Estimated by a model fitted to DFT

Q: What does estimated r2SCAN+rVV10 give for P63/mmc Hf(10-11) on Pm-3m TmTl(100)?
A: The work per unit area to separate the interface into two free surfaces is 2.88 J m⁻².

Task: estimate the estimated r2SCAN+rVV10 result for an In(101)/Pt(110) stack.
Answer: work per unit area to separate the interface into two free surfaces 3.77 J m⁻²

Q: What does estimated r2SCAN+rVV10 give for a TiTc(110)/LaN(100) stack (remark: this method failed a lab check: work of separation)?
A: The work per unit area to separate the interface into two free surfaces is 2.06 J m⁻².

Q: What does estimated r2SCAN+rVV10 give for the Re(0001)–Ti₂N(110) (anti-rutile structure) interface (remark: this method has passed no lab check, and failed one on pairs that react)?
A: The reversible work per unit area to separate the interface into two free surfaces is 3.8 J m⁻².

Task: estimate the estimated r2SCAN+rVV10 result for an Au(100)/YPtSb(100) stack (remark: this method failed a lab check: work of separation).
Answer: work per unit area to separate the interface into two free surfaces 2.28 J m⁻²

Q: What does estimated r2SCAN+rVV10 give for a ScPt(110)/OsSb₂(110) stack (remark: this method failed a lab check: work of separation)?
A: The work per unit area to separate the interface into two free surfaces is 2.2 J m⁻².

Task: estimate the estimated r2SCAN+rVV10 result for a PdCoO₂(01-15)/Mo₃Si(100) stack.
Answer: work per unit area to separate the interface into two free surfaces 4.14 J m⁻²

Q: What does estimated r2SCAN+rVV10 give for Fddd Ag2SO4(011) on Pm-3m KTaO3(110)?
A: The work per unit area to separate the interface into two free surfaces is 1.03 J m⁻².